Estimated by a model fitted to DFT

When a Zr substitutional on Ga adjacent to F in an interstitial position (Zr(Ga)–Fᵢ) in IGZO (#10) (ordered alloy) is calculated with ML-predicted HSE06, the E_bind (neutral defects, positive if bound) is 2.89 eV.
When As on O's site next to interstitial K in monoclinic HfO2 (P21/c) is calculated with ML-predicted HSE06, the E_bind (As(O)⁺ + Kᵢ⁺ → (As(O)–Kᵢ)²⁺, positive if bound) is 0.16 eV.
We ran ML-predicted HSE06 on a Ca substitutional on Ti adjacent to a N substitutional on O (Ca(Ti)–N(O)) in anatase titanium dioxide (#141) and found that its E_bind (Fermi level at the host's own trapped hole's level, positive if bound) is 0.03 eV.
When a Ca substitutional on Zn adjacent to a Cd substitutional on Zn (Ca(Zn)–Cd(Zn)) in zincite (zinc oxide) is calculated with estimated HSE06, the E_bind (Ca(Zn)⁰ + Cd(Zn)⁺ → (Ca(Zn)–Cd(Zn))⁺, positive if bound) is 0.05 eV.
We ran surrogate HSE06 on a Nb substitutional on In adjacent to a Sr substitutional on Ga (Nb(In)–Sr(Ga)) in CuAu-I ordered In₀.₅Ga₀.₅As (#115) (ordered alloy) and found that its E_bind (Nb(In)⁰ + Sr(Ga)⁻ → (Nb(In)–Sr(Ga))⁻, positive if bound) is 0.15 eV.
We ran ML-predicted HSE06 on an As substitutional on Y adjacent to an O-site vacancy (As(Y)–V(O)) in cubic yttrium oxide (#206) and found that its E_bind (As(Y)⁰ + V(O)⁺ → (As(Y)–V(O))⁺, positive if bound) is 1.1 eV.
We ran ML-estimated HSE06 on a Nb substitutional on Si adjacent to a Zr substitutional on Si (Nb(Si)–Zr(Si)) in alpha-quartz silica and found that its E_bind (Nb(Si)⁻ + Zr(Si)⁰ → (Nb(Si)–Zr(Si))⁻, positive if bound) is 0.62 eV.
When a F substitutional on C adjacent to a Pt substitutional on Si (F(C)–Pt(Si)) in 4H-silicon carbide is calculated with ML-HSE06, the E_bind (F(C)⁺ + Pt(Si)⁻ → (F(C)–Pt(Si))⁰, positive if bound) is 3.01 eV.
We ran surrogate HSE06 on an As substitutional on Si adjacent to a P substitutional on Si (As(Si)–P(Si)) in sinoite (disilicon dinitride oxide) and found that its E_bind (As(Si)⁻ + P(Si)⁺ → (As(Si)–P(Si))⁰, positive if bound) is 1.35 eV.
We ran ML-HSE06 on an As substitutional on O adjacent to the O self-interstitial (As(O)–Oᵢ) in hafnon (hafnium silicate) and found that its E_bind (As(O)⁴⁺ + Oᵢ⁰ → (As(O)–Oᵢ)⁴⁺, positive if bound) is 4.19 eV.
When a vacancy of Sr next to interstitial Cr in tetragonal SrTiO3 (I4/mcm) is calculated with ML-HSE06, the E_bind (V(Sr)⁰ + Crᵢ³⁺ → (V(Sr)–Crᵢ)³⁺, positive if bound) is 1.61 eV.
We ran surrogate HSE06 on a Cd substitutional on Ga adjacent to a Zr substitutional on Ga (Cd(Ga)–Zr(Ga)) in zincblende gallium phosphide (#216) and found that its E_bind (Cd(Ga)⁻ + Zr(Ga)⁺ → (Cd(Ga)–Zr(Ga))⁰, positive if bound) is 0.44 eV.